Estimated by a model fitted to DFT

Formula	Theory	Remark	Result
antimony trioxide (100) (valentinite type) covered by ruthenium aluminide (110)	ML-estimated r2SCAN+rVV10	this method failed a lab check: a work of adhesion's change between two substrates	reversible work per unit area to separate the interface into two free surfaces 0.81 J/m²
zirconium silicon selenide (001)/dicalcium silicate (100) interface	ML-estimated r2SCAN+rVV10	this method failed a lab check: work of separation	work per unit area to separate the interface into two free surfaces 0.39 J/m²